formula, symmetry, system, functional, remark, result
C8H2O4F4·2H2O, P21/c, -, ML-hybrid DFT (HSE06), -, estimated band gap 4.72 eV
CoRu on amorphous SiO2, -, -, ML-DFT (r2SCAN), a learned potential made the glass; this method failed a lab check, effective work function 4.39 eV
Ta₂Se/CdSe(0001̄), -, -, ML-DFT (r2SCAN), -, interface energy -0.06 J/m²
monoclinic Co₂Nb₃ (111̄), "C2/c, no. 15", -, ML-DFT (r2SCAN), -, surface energy 2.55 J/m²
amorphous Ni₇₈W₁₄Ta₈ alloy, -, -, ML-DFT (r2SCAN), a learned potential made the glass, density 12.10 g/cm³
orthorhombic DyMn₃Co₂, "Cmmm, no. 65", -, ML-DFT (r2SCAN), -, bulk modulus 100 GPa
cubic Mn₄GaSe₈ (311), "F4̄3m, no. 216", -, ML-DFT (r2SCAN), -, adsorption energy of O by r2SCAN 1.04 eV
MgCdS2, P1, -, ML-hybrid DFT (HSE06), -, estimated band gap 3.16 eV
hexagonal barium nickel niobate (Ba₃NiNb₂O₉), "P6₃/mmc, no. 194", -, ML-r2SCANh, without LO-TO splitting, highest zone-center phonon frequency 837 cm⁻¹
VPd₂/AlAs(001), -, -, ML-DFT (r2SCAN), -, interface energy 0.35 J/m²
BeSr2Bi2, P-3m1, "C on Bi's site, in the growth that favours it most", ML-r2SCAN+rVV10 with HSE06 band edges, further charges may be stable, formation energy with Fermi level in mid gap 2.98 eV
MnScInF6, P1, -, ML-HSEsol, -, estimated band gap 4.36 eV
monoclinic potassium tungstate (K₂WO₄), "C2/m, no. 12", -, ML-DFT (r2SCAN), -, electronic permittivity 2.57
orthorhombic LiScSi₂ (211), "Pnma, no. 62", -, an ML model of the study of adsorption in HSE06+D4 (starting from r2SCAN's structures), -, adsorption energy of OH by HSE06+D4 -1.88 eV
ML TiS₃ on a NiSi₂(111) electrode, -, -, ML-r2SCAN+rVV10, -, unrelaxed work of separation 0.62 J/m²
ScSe/ZnO(0001̄), -, -, ML-DFT (r2SCAN), -, interface energy -3.93 J/m²
tetragonal Sc₂TiAgN, "P4/mmm, no. 123", -, ML-DFT (r2SCAN), -, shear modulus 83 GPa
monoclinic Ti₂HfO₆, "Pc, no. 7", -, ML-DFT (r2SCAN), -, estimated band gap 3.17 eV
tetragonal HgZn₂Si₃As₆, "I4̄2d, no. 122", -, ML-DFT (r2SCAN), -, electronic permittivity by r2SCAN 12.3
orthorhombic Mn₂BeTe₃, "Cmc2₁, no. 36", lithium dopant on a manganese site (LiMn), ML-hybrid DFT (HSE06), further charges may be stable, transition level above valence band (0/-1) 0.12 eV
cubic CdPd₄Zn, "F4̄3m, no. 216", -, "ML-r2SCAN, quasi-harmonic to first order", -, mean linear thermal expansion at 300 K by r2SCAN 14.6 10⁻⁶/K
"β-In₀.₂₅Ga₁.₇₅O₃/β-AlGaO₃ heterostructure, pseudomorphic on β-AlGaO₃(001)", -, -, an ML model of a dielectric-dependent hybrid + SOC, this method failed a lab check, electron barrier from the first layer into the second 1.23 eV
a-In₂₃As₁₂Sb₂₅Te₄₀, -, -, ML-r2SCAN+rVV10, a learned potential made the glass, formation energy -0.10 eV/atom
V₂AlC(0001) (P6₃/mmc)/Bi₂MgO₆(101) (P4₂/mnm) interface, -, -, ML-r2SCAN+rVV10 with HSE06 band edges, this method failed a lab check, electron barrier -0.91 eV